formula	symmetry	theory	energy of the next same-spin conduction band above the lowest conduction band [eV]
CuZnCoF7	P2/c	ML-r2SCAN+U	0.01